Estimated by a model fitted to DFT

## orthorhombic Si2N2O, W_Si substitutional defect immediately neighbouring an empty Si lattice site
ML-estimated HSE06 results
remark: shallow levels aren't counted
ε(+2/+1) referenced to the valence band edge: 1.02 eV

## h-BN (P63/mmc), single Sc atom replacing B immediately neighbouring a single Be atom replacing B
estimated HSE06 results
complex binding energy for total charge 0: 1.09 eV

## cubic Sc2O3, nearest-neighbor pair of a W_Sc substitution and S at an O site
ML-HSE06 results
remark: shallow levels aren't counted
(+5/+3) level measured from the valence band maximum: 1.09 eV

## α-quartz SiO2, complex of nitrogen substituting for oxygen and zinc in place of one silicon atom
ML-predicted HSE06 results
binding energy with the Fermi level at mid-gap: 0.52 eV